# Approximate values from a learned model for known or invented materials (not first-principles results)

## PdAu17In36 (space group P4/mmm)
ML-DFT-r2SCAN results
bulk modulus B: 74 GPa